Machine-learning estimates, not calculations

- MoN (101̄0) [P6₃mc]/BN (100) [F4̄3m] interface: surrogate r²SCAN+rVV10 (remark: this method failed a lab check: work of separation) ideal work of separation (W_sep) 2.33 J/m2
- LaB₆ (111) [Pm3̄m]/InF₃ (0001) [R3̄c] interface: surrogate r²SCAN+rVV10 (remark: this method failed a lab check: work of separation) ideal work of separation (W_sep) 0.9 J/m2
- I4/mmm Pa(110) on C2/m CuAl(10-1): surrogate r²SCAN+rVV10 ideal work of separation (W_sep) 3.05 J/m2
- Ge (111) [Fd3̄m]/B₆As (0001) [R3̄m] interface: surrogate r²SCAN+rVV10 ideal work of separation (W_sep) 2.5 J/m2
- I4/mmm Pa(110) on Pm-3m YbHg(111): surrogate r²SCAN+rVV10 ideal work of separation (W_sep) 2.33 J/m2
- NaBiO₃ (0001) [R3̄]/BaTiO₃ (100) [Amm2] interface: surrogate r²SCAN+rVV10 ideal work of separation (W_sep) 0.91 J/m2
- ZrC (001) covered by CoAl (110): surrogate r²SCAN+rVV10 (remark: this method has passed no lab check, and failed one on pairs that react) separation work 2.58 J/m2
- CrCl₃ (0001) [R3̄]/InGa₃N₄ (010) [Cm] [wurtzite (11-20)] interface: surrogate r²SCAN+rVV10 ideal work of separation (W_sep) 0.34 J/m2